Surrogate-model predictions

We ran ML-predicted HSE06 on Cl on C's site next to interstitial Ni in 4H-SiC [P63mc] (remark: shallow levels aren't counted) and found that its transition level below conduction band (+2/+1) is 1.14 eV. When a nearest-neighbor pair of interstitial Fe and W replacing a Hf atom in ferroelectric orthorhombic HfO2 is calculated with ML-HSE06 (remark: shallow levels aren't counted), the energy of the -6/-8 transition above the valence band top is 6.05 eV.